# Estimates from a network trained on simulations (not calculations)

We ran ML-r2SCAN meta-GGA on CuAu6Sn (P4/mmm) and found that its width of hyperbolic range is 0.000 eV.